Q: What does ML-r²SCAN+rVV10 with HSE06 band edges give for monolayer ZrS3 on VN(100) (remark: this method failed a lab check)?
A: The Schottky barrier to the conduction band is 0.03 eV.

Task: estimate the ML-r²SCAN+rVV10 with HSE06 band edges result for 1L PdSe<sub>2</sub> in contact with PtTe (remark: this method failed a lab check).
Answer: Schottky barrier to the conduction band 1.10 eV

Task: estimate the ML-r²SCAN+rVV10 with HSE06 band edges result for 1L PdS<sub>2</sub> in contact with Sb (01-12) (remark: this method failed a lab check).
Answer: Schottky barrier to the conduction band 0.48 eV

Task: estimate the ML-r²SCAN+rVV10 with HSE06 band edges result for 1L BiOI in contact with Au (111) (remark: this method failed a lab check).
Answer: Schottky barrier to the conduction band -0.23 eV

Task: estimate the ML-r²SCAN+rVV10 with HSE06 band edges result for 1L SnO in contact with Re (0001) (remark: this method failed a lab check).
Answer: Schottky barrier to the conduction band 1.59 eV

Q: What does ML-r²SCAN+rVV10 with HSE06 band edges give for 1L InSe in contact with RuO<sub>2</sub> (110) (remark: this method failed a lab check)?
A: The Schottky barrier to the conduction band is 1.15 eV.

Task: estimate the ML-r²SCAN+rVV10 with HSE06 band edges result for monolayer PtS2 on HfN(100) (remark: this method failed a lab check).
Answer: Schottky barrier to the conduction band 1.04 eV

Q: What does ML-r²SCAN+rVV10 with HSE06 band edges give for 1L ZrSe<sub>3</sub> in contact with Pt (111) (remark: this method failed a lab check)?
A: The Schottky barrier to the conduction band is 0.33 eV.

Q: What does ML-r²SCAN+rVV10 with HSE06 band edges give for 1L WSe<sub>2</sub> in contact with In (001) (remark: this method failed a lab check)?
A: The Schottky barrier to the conduction band is 0.67 eV.

Q: What does ML-r²SCAN+rVV10 with HSE06 band edges give for 1L phosphorene in contact with Cu (110) (remark: this method failed a lab check)?
A: The Schottky barrier to the conduction band is 0.44 eV.

Q: What does ML-r²SCAN+rVV10 with HSE06 band edges give for monolayer ZrNCl on Rh(100) (remark: this method failed a lab check)?
A: The Schottky barrier to the conduction band is 0.16 eV.

Task: estimate the ML-r²SCAN+rVV10 with HSE06 band edges result for 1L PtS<sub>2</sub> in contact with Mg (10-10) (remark: this method failed a lab check).
Answer: Schottky barrier to the conduction band 1.13 eV

Q: What does ML-r²SCAN+rVV10 with HSE06 band edges give for 1L WSSe (Se side down) in contact with NiSi<sub>2</sub> (110) (remark: this method failed a lab check)?
A: The Schottky barrier to the conduction band is 1.45 eV.

Q: What does ML-r²SCAN+rVV10 with HSE06 band edges give for 1L InSe in contact with Bi (01-12) (remark: this method failed a lab check)?
A: The Schottky barrier to the conduction band is 0.22 eV.

Task: estimate the ML-r²SCAN+rVV10 with HSE06 band edges result for 1L WSSe (S side down) in contact with Nb<sub>2</sub>CS<sub>2</sub> (remark: this method failed a lab check).
Answer: Schottky barrier to the conduction band 1.51 eV

Q: What does ML-r²SCAN+rVV10 with HSE06 band edges give for 1L GeS in contact with HfSiS (remark: this method failed a lab check)?
A: The Schottky barrier to the conduction band is 1.54 eV.